Surrogate-model predictions

With surrogate r2SCAN+rVV10, we obtain for cubic ZrRh₃(111) on a rhombohedral Sb(0001) substrate a work of separation of 2.4 J/m².